Estimates, from a fitted model

The room-temperature ML-estimated band gap of Mg$_{0.19}$Co$_{0.81}$O is 3.12 electronvolts.
The room-temperature ML-estimated formation enthalpy of CoBr$_{5}$ is -0.42 eV/atom.
The room-temperature ML-estimated band gap of Ba$_{3}$Te$_{4}$P$_{3}$NO$_{17}$ is 4.27 electronvolts.
The room-temperature ML-estimated φ of Se$_{0.99}$Sb$_{0.01}$ is 4.25 electron-volts.